A fitted model's guesses for real and hypothetical materials

Formula, Symmetry, System, Theory, Isochoric heat capacity [MJ/(m³ K)]
Y2SbO4(AsO4), I-4m2, at 300 K, ML-r²SCAN, 2.28
rhombohedral Mg1 S1 Se1 Zn1, R3m, at T = 300 K, ML-r²SCAN, 1.66
Sm2Be2GeO7, P-421m, at 300 K, ML-r²SCAN, 2.52
Cd3BiO3Cl3, Pnma, at 300 K, ML-r²SCAN, 1.85
monoclinic strontium aluminate, P21/c, at T = 300 K, ML-r²SCAN, 2.18
triclinic Ca2 O6 Pt1 Rh1, P-1, at T = 300 K, ML-r²SCAN, 2.78
rock-salt potassium hydride, -, at T = 300 K, ML-r²SCAN, 1.38
Bi2Ga2In2O9, Pbam, at 300 K, ML-r²SCAN, 2.34
BaAl(BO3)F2, P-62c, at 300 K, ML-r²SCAN, 2.35
K12Mn3FeP8, C2/c, at 300 K, ML-r2SCAN+rVV10, 1.36
rhombohedral Ir1 K4 Rh3 S8, R-3m, at T = 300 K, ML-r2SCAN+rVV10, 1.86
rhombohedral La3 Rb3 S8 U1, R-3m, at T = 300 K, ML-r2SCAN+rVV10, 1.23
BiNbO4, Cmmm, at 300 K, ML-r²SCAN, 2.40
tetragonal Al1 Ba3 Cu1 Na6 Te8, I-42d, at T = 300 K, ML-r2SCAN+rVV10, 1.22
LaGd8YCr6O24, C2/m, at 300 K, ML-r2SCAN+U, 2.73
monoclinic As4 O3 Rb12 S9, Cc, at T = 300 K, ML-r²SCAN, 1.23
tetragonal S1 Te4 Zn5, I-4, at T = 300 K, ML-r2SCAN+rVV10, 1.50
Pb2VO4(PO4), I-4m2, at 300 K, ML-r²SCAN, 2.08
trigonal Fe2 Mg1 O6, P321, at T = 300 K, ML-r²SCAN, 3.24
hexagonal Al8 C1 Ca1 O24 Rb2 Si4, P6322, at T = 300 K, ML-r²SCAN, 2.27
orthorhombic Cs1 Lu1 Te3 Zn1, Cmcm, at T = 300 K, ML-r2SCAN+rVV10, 1.16
monoclinic B2 Ba2 Mn1 O6, C2/m, at T = 300 K, ML-r2SCAN+U, 2.24
cubic Al4 B1 Li1 O8, F-43m, at T = 300 K, ML-r²SCAN, 2.96
rhombohedral chromium(II) orthosilicate, R-3, at T = 300 K, ML-r2SCAN+U, 2.59
Sr2BeCu4Si2O9, P-1, at 300 K, ML-r²SCAN, 2.40
MnHf7O16, Ccce, at 300 K, ML-r²SCAN, 2.75
monoclinic Cu2 Ge1 S3 Se1 Zn1, Cm, at T = 300 K, ML-r²SCAN, 1.98
monoclinic Cd1 Cl6 Sr2, P21/c, at T = 300 K, ML-r2SCAN+rVV10, 1.52
triclinic Cl1 Gd2 I2 N1, P-1, at T = 300 K, ML-r²SCAN, 1.31
orthorhombic Cu1 In1 La2 O5, Pnma, at T = 300 K, ML-r²SCAN, 2.34
triclinic Au2 K2 O4 Ru1 Se3, P1, at T = 300 K, ML-r²SCAN, 1.66
monoclinic La2 O12 Se3, C2/c, at T = 300 K, ML-r²SCAN, 1.92